{"formula": "NZrCo2Zn", "sg": "Pm", "xc": "ML-r²SCAN", "universal anisotropy index A^U": 0.42}
{"formula": "Ta2Al2Sr4K2ON8", "sg": "P21/c", "xc": "ML-HSE", "estimated direct gap Eg,dir with spin-orbit coupling included [eV]": 3.70}